Output of a DFT surrogate for materials that may not exist

ML-DFT (PBEsol) run on (2-1-16) Y8MoN6 surface (No. 148) finished: work function = 2.65 eV
ML-r2SCAN meta-GGA run on (102) RhPtGaTi surface (No. 4) finished: work function = 4.45 eV
ML-r2SCAN meta-GGA run on MgPd2In (Cmcm), (132) surface finished: work function = 4.32 eV
ML-r2SCAN meta-GGA run on Na12Sc10Tl8O5 (P4/nmm), (001) surface finished: work function = 2.44 eV
ML-r2SCAN meta-GGA run on (100) Nb3Zn surface (No. 223) finished: work function = 3.96 eV
ML-DFT (PBEsol) run on LiRh2Te2 (P4/mbm), (201) surface finished: work function = 4.32 eV
ML-r2SCAN meta-GGA run on Hf9MgAl3Ga3Ir (P1), (001) surface finished: work function = 3.75 eV
ML-r2SCAN meta-GGA run on (001) SrAl47Si16 surface (No. 139) finished: work function = 4.16 eV
ML-r2SCAN meta-GGA run on (130) ScMgGa2 surface (No. 63) finished: work function = 3.93 eV
ML-RPBE run on (100) BiPdS surface (No. 198) finished: work function = 4.43 eV
ML-r2SCAN meta-GGA run on SrIrGa3 (I4mm), (110) surface finished: work function = 3.63 eV
ML-DFT (PBEsol) run on La4Sn (I4/m), (121) surface finished: work function = 3.16 eV
ML-r2SCAN meta-GGA run on (114) In2Zr3C3O3 surface (No. 139) finished: work function = 3.86 eV
ML-r2SCAN meta-GGA run on (1-20) AgRu2(P2O7)2 surface (No. 2) finished: work function = 6.10 eV
ML-r2SCAN meta-GGA run on Cu2Zr2Sn4C3 (R-3m), (0001) surface finished: work function = 4.69 eV
ML-r2SCAN meta-GGA run on (230) Ga3TcN4 surface (No. 31) finished: work function = 4.83 eV